We used a machine-learned model to estimate what the named method would give for every value below; these are not calculations or measurements. Some random noise has been added.

The neutral-interstitial binding energy obtained with estimated DFT-HSE06 for interstitial Zr trapped by a vacant site bordered by three Ga in substitutional positions in diamond cubic silicon is 2.3 eV.
Note that the estimated DFT-HSE06 pair binding energy (positive means attraction) for neutral pair from neutral constituents for the Ag_Ge–O_Si complex in zinc blende SiGe (F-43m, no. 216, compositionally ordered alloy) is 2.27 eV.
If you need the binding energy (positive if they attract) (between neutral defects) for the Fe-N pair (Fe_i–N_Si) in zinc-blende SiGe (No. 216, an ordered alloy), estimated DFT-HSE06 gives 1.8 eV.
Estimated DFT-HSE06 association energy (neutral pair from neutral constituents, positive means attraction) for a nickel–copper defect pair (Ni_i–Cu_Ge) in zincblende Si0.5Ge0.5 (#216, ordered alloy phase): about 1.59 eV.
According to estimated DFT-HSE06, the interstitial-to-cluster binding energy for interstitial Pd bound to a single InV defect in Ge (remark: all defects neutral) equals 2.8 eV.
In estimated DFT-HSE06, the binding energy (positive if they attract) (between neutral defects) associated with a defect pair of a substitutional Fe dopant and a Ni interstitial in Ge is 1.59 eV.
The estimated DFT-HSE06 functional places the binding energy (positive if they attract) (between neutral defects) for Cl on Si's site next to interstitial Cu in diamond cubic Si (Fd-3m) at 1.93 eV.
The estimated DFT-HSE06 full dissociation energy (cost of separating the cluster into a vacancy and individual dopants, all neutral) for the vacancy-dopant cluster C3BV in diamond cubic Si (Fd-3m) is about 2.2 eV.
We report the estimated DFT-HSE06 binding energy of the complex for neutral defects (energy cost of separating the pair) for the zinc-ruthenium pair (Zn_Si–Ru_i) in zinc-blende Si0.5Ge0.5 (an ordered alloy) as 1.9 eV.
Next is the Al-Fe pair (Al_Ge–Fe_Ge) in diamond-cubic Ge, where estimated DFT-HSE06 puts the pairing energy (positive means attraction) for neutral defects at 0.27 eV.
In the estimated DFT-HSE06 description of a defect pair of the cobalt interstitial and the hafnium interstitial in zinc blende Si0.5Ge0.5 (atomically ordered alloy), the E_b for neutral defects (positive means attraction) is 1.2 eV.
